Surrogate-model predictions

bixbyite diindium trioxide, (Ca_In–Ti_In) defect complex; ML-estimated DFT-HSE06; binding energy (positive if they attract) (Ca_In(0) + Ti_In(+1) → Ca_In–Ti_In(+1)) 0.33 eV
hafnium(IV) oxide (HfO₂) (space group Pca2₁), (Zr_Hf–Fᵢ) defect complex; estimated DFT-HSE06; binding energy (positive if they attract) (between neutral defects) 0 eV